Estimated by a model fitted to DFT

w-AlN, Si_Al substitutional defect and one Fe atom in an interstitial position side by side
functional: ML-HSE06
remark: shallow levels aren't counted
location of ε(+1/-1) above the valence band edge: 5.02 eV

BAs, interstitial Mn with charge +2, zinc-blende
functional: estimated HSE06
migration barrier: 1.93 eV

monoclinic Ga2O3, nearest-neighbor pair of interstitial potassium and a gallium atom at an interstitial site
functional: ML-HSE06
remark: shallow levels aren't counted
ε(+4/+2) − E_V: 3.21 eV

monoclinic HfO2, Ni at a Hf site paired with Sr replacing a Hf atom
functional: estimated HSE06
binding energy in the neutral charge state: 1.32 eV

zinc-blende GaP, single C atom replacing P adjacent to substitutional Fe on the Ga site
functional: ML-estimated HSE06
binding energy (positive if they attract) (C_P(-1) + Fe_Ga(0) + h⁺ → C_P–Fe_Ga(0)): 0.24 eV

alpha-Al2O3 (R-3c), Ca on Al's site next to interstitial Ni
functional: surrogate HSE06
complex binding energy for total charge +2: 1.48 eV

tetragonal rutile SnO2, Ca at a site normally held by Sn immediately neighbouring a single Ti atom replacing Sn
functional: ML-predicted HSE06
stabilization energy of the pair in Ca_Sn(-1) + Ti_Sn(0) → Ca_Sn–Ti_Sn(-1): 0.7 eV

tetragonal SrTiO3, Sn_Ti substitutional defect directly beside Fe on the Sr sublattice
functional: ML-estimated HSE06
neutral binding energy: -0.05 eV

zinc-blende GaAs (F-43m), As_Ga-Cl_As pair
functional: ML-predicted HSE06
binding energy (positive if they attract) (between neutral defects): 1.48 eV

LiTaO3 (R3c), interstitial Pd atom in the +2 charge state, rhombohedral
functional: ML-estimated r2SCAN
migration enthalpy: 1.91 eV

C (Fd-3m), complex of Ga in place of one C atom and a Ge atom occupying a C site
functional: surrogate HSE06
binding energy (positive if they attract) (Ga_C(+1) + Ge_C(0) → Ga_C–Ge_C(+1)): 1.36 eV

SiC (F-43m), substitutional Hf on the Si sublattice diffusing with a Si vacancy in charge state -2, 3C
functional: ML-predicted HSE06
long-range migration barrier: 4.09 eV

bulk 2H-MoS2, one Ba atom in place of a host Mo atom and substitutional Sr on the Mo site side by side
functional: surrogate HSE06
binding energy (positive if they attract) (between neutral defects): 2.01 eV

InP (F-43m), vacancy-mediated Cl diffusion, zinc-blende, on P's site, paired with a vacancy of P, charge +3
functional: estimated r2SCAN
long-range migration barrier: 2.1 eV

Hf0.5Zr0.5O2 in hafnia's polar orthorhombic form, with Hf and Zr in alternate (001) planes, silver in place of one zirconium atom next to gallium in place of one zirconium atom
functional: ML-HSE06
remark: shallow levels aren't counted
0/-1 ionization level above the VBM: 0.92 eV

monoclinic ZrO2 (P21/c), Ge on Zr's site next to Si on Zr's site
functional: ML-estimated HSE06
complex binding energy for total charge -2: 0.57 eV